# Surrogate-model predictions for known or invented materials

[ML-r2SCAN+rVV10] C14H14ClNO5 in P21, no. 4: ΔEf = -0.29 eV/atom
[ML-r²SCAN] Pb2ScOsO6 in Ima2: predicted bandgap energy = 0.12 eV
[ML-HSE06+SOC] In0.625Al0.0625Ga0.3125P/Al0.875Ga0.125As0.3125P0.6875 on GaAs0.125P0.875(001) (remark: this method failed a lab check): hole barrier from the first layer into the second layer = 0.45 eV
[ML-r²SCAN] lithium scandium aluminum hydride (Li5Sc3Al2H5) in P2/c, no. 13: G = 33.3 GPa
[ML-r²SCAN] YZr5Si5O20(PO4) in C222, no. 21, (201)-oriented surface: ionization potential (IP) = 7.08 eV
[ML-HSE06] RbY2Cr5Se9S2 in P-1, no. 2: predicted bandgap energy = 1.49 eV
[ML-r²SCAN] Mg8Cd7ZnTe4Se12 in P1, (1-10) surface: γ_surf = 0.39 J/m²
[ML-r2SCAN+rVV10] amorphous tantalum phosphorus oxide (P/(Ta+P) = 0.48) (remark: a learned potential made the glass): energy of formation from the elements = -2.70 eV/atom
[ML-r²SCAN] largely disordered Zr3Cr gate electrode on a-ZrO2, with 2 interfacial O atoms per nm² (remark: a learned potential made the glass): unrelaxed Wad = 4.21 J/m²
[ML-r²SCAN] crystalline V3Ag gate electrode on a-ZrO2 (remark: a learned potential made the glass; this method failed a lab check): Φm,eff = 3.72 eV
[ML-HSE06] SrLaScZrO6 in Pc: predicted bandgap energy = 5.74 eV
[ML-r2SCAN with HSE06 band edges] ZrZn/AlP(001) metal-semiconductor junction (remark: this method failed a lab check): electron barrier height = 0.46 eV